Calculated results with some random noise added

alpha-GaN, germanium in place of one gallium atom paired with a vacant nitrogen site | approximate HSE06 | +2/+1 level relative to the VBM 2.2 eV
HfSiO4 (I41/amd), nearest-neighbour pair of substitutional Si on the Hf site and F occupying one O site | approximate HSE06 | transition level above valence band (+1/0) 4.67 eV
polar orthorhombic HfO2 (Pca21), nearest-neighbor pair of yttrium at a hafnium site and aluminum on the hafnium site | approximate HSE06 (remark: the host may rearrange around Al_Hf–Y_Hf(+2); the host may rearrange around Al_Hf–Y_Hf(+1)) | thermodynamic charge transition level (+2/+1) from the valence band 0.81 eV
wurtzite AlN (P63mc), Si on Al's site | approximate HSE06 | ε(+1/-1) − E_V 5.74 eV
4H-SiC, P replacing a Si atom paired with interstitial O | approximate HSE06 | +1/-1 thermodynamic level (from VBM) 2.19 eV
monoclinic ZrO2, N occupying one O site as a nearest neighbour of a single Cl atom replacing O | approximate HSE06 (remark: Cl_O–N_O(+6) may not be converged; Cl_O–N_O(+5) may not be converged) | +6/+5 ionization level above the VBM 1.02 eV
α-Al2O3, C_Al-Ti_Al pair | approximate HSE06 (remark: C_Al–Ti_Al(0) has rearranged away from the named sites; C_Al–Ti_Al(-1) has rearranged away from the named sites) | ε(0/-1) referenced to the valence band edge 5.01 eV
β-Ga2O3, nearest-neighbor pair of a vacant Ga site and Be replacing a Ga atom | approximate HSE06 (remark: Be_Ga–v_Ga can rearrange into a lower defect) | transition level above valence band (-2/-3) 2.62 eV
rock-salt MgO, vacancy on the magnesium site | approximate HSE06 | ε(-1/-2) above the valence band maximum 0.19 eV